compound & space group & case & theory & formation enthalpy [eV] \\
\hline
lithium ruthenium nitride LiRu$_7$N & R-3m, No. 166 & V$_\text{N}^{0}$ center, N-rich limit & ML-r2SCAN meta-GGA & 1.6 \\